Q: What does ML-DFT (r2SCAN) give for Sn4Ag2Sr3 in C2/m, monoclinic?
A: The modulus of rigidity (G) is 24.2 GPa.